Surrogate-model predictions (not simulated directly):

Zn0.1875Cd0.8125S0.0625Se0.9375/Al0.625Ga0.375As0.4375Sb0.5625 interface, strained to InP (001) | ML-HSE06 with spin–orbit coupling (remark: this method failed a lab check) | electron barrier from Zn0.1875Cd0.8125S0.0625Se0.9375 into Al0.625Ga0.375As0.4375Sb0.5625 1.1 eV